Estimates, from a fitted model

Na0.97Ag0.03Cl (room temperature) — ML-estimated band gap: 7.57 eV
CsSe3Sn (space group P-1, no. 2) (room temperature) — ML-estimated band gap: 1.27 eV